Estimates for ideal, clean interfaces

I-42d CuAlTe2(110) on P-4m2 InGaAs2(112) [zincblende (110)] / ML-predicted r2SCAN+rVV10 / work of interfacial separation: 1.23 J/m²
LaOF(100) on a RbCl(110) substrate / ML-predicted r2SCAN+rVV10 / work of interfacial separation: 0.42 J/m²
WC(10$\bar{1}$0) on a Nd$_{2}$O$_{3}$(0001) substrate / ML-predicted r2SCAN+rVV10 (remark: this method failed a lab check: work of separation) / work of interfacial separation: 1.58 J/m²
LaCuO$_{3}$(11$\bar{2}$0) on a SrMg$_{2}$N$_{2}$(0001) substrate / ML-predicted r2SCAN+rVV10 (remark: this method failed a lab check: work of separation) / work of interfacial separation: 1.83 J/m²
InSb(100) on a NaScO$_{2}$(10$\bar{1}$4) substrate / ML-predicted r2SCAN+rVV10 / work of interfacial separation: 0.63 J/m²
Sb(0001) on AlF3(01−12) (rhombohedral trifluoride structure) / ML-predicted r2SCAN+rVV10 (remark: this method failed a lab check: a work of adhesion's change between two substrates) / work of separation (WoS): 0.23 J/m²
Al$_{3}$Sc(111) on a BaO(001) (rock salt structure) substrate / ML-predicted r2SCAN+rVV10 (remark: this method failed a lab check: a work of adhesion's change between two substrates) / work of separation (WoS): 0.82 J/m²
Ti$_{2}$AlN(0001) on a cubic ZnS(100) substrate / ML-predicted r2SCAN+rVV10 (remark: this method failed a lab check: work of separation) / work of interfacial separation: 2.95 J/m²
ScB$_{2}$(10$\bar{1}$1) on a hexagonal GaN(10$\bar{1}$0) substrate / ML-predicted r2SCAN+rVV10 (remark: this method failed a lab check: work of separation) / work of interfacial separation: 2.22 J/m²
Ti$_{2}$C(100) on a PbSe(100) substrate / ML-predicted r2SCAN+rVV10 (remark: this method failed a lab check: work of separation) / work of interfacial separation: 2.22 J/m²
LaTe(100) on a ScN(100) substrate / ML-predicted r2SCAN+rVV10 (remark: this method failed a lab check: work of separation) / work of interfacial separation: 0.83 J/m²
P4/nmm InBi(001) on Fm-3m Cs2PtCl6(110) / ML-predicted r2SCAN+rVV10 (remark: this method failed a lab check: work of separation) / work of interfacial separation: 0.24 J/m²
Y$_{2}$BiO$_{2}$(001) on a Bi(0001) substrate / ML-predicted r2SCAN+rVV10 / work of interfacial separation: 1.5 J/m²
Pb(100) on an YMg(110) substrate / ML-predicted r2SCAN+rVV10 / work of interfacial separation: 1.64 J/m²
BaSnO$_{3}$(110) on a TlBr(110) substrate / ML-predicted r2SCAN+rVV10 / work of interfacial separation: 0.95 J/m²
MnPt(001) on an YPt$_{2}$(100) substrate / ML-predicted r2SCAN+rVV10 / work of interfacial separation: 3.82 J/m²